Estimated by a model fitted to DFT

Crystal & Symmetry & System & Method & Result \\
\hline
4H-SiC & P63mc & P on Si's site next to interstitial Fe & ML-predicted DFT-HSE06 & binding energy (positive if they attract) (P_Si(+1) + Fe_i(+1) → P_Si–Fe_i(+2)) -0.49 eV \\
monoclinic HfO2 & P21/c & In on Hf's site next to interstitial Cr & ML-estimated DFT-HSE06 & binding energy (positive if they attract) (In_Hf(-1) + Cr_i(+4) → In_Hf–Cr_i(+3)) 1.4 eV \\
α-aluminium oxide & - & B–I defect pair (B_Al–I_O) & surrogate DFT-HSE06 & binding energy (positive if they attract) (between neutral defects) 2.57 eV \\
diamond cubic elemental silicon & - & B–Ru defect pair (B_Si–Ru_Si) & ML-DFT-HSE06 & binding energy (positive if they attract) (B_Si(-1) + Ru_Si(+1) → B_Si–Ru_Si(0)) 0.48 eV \\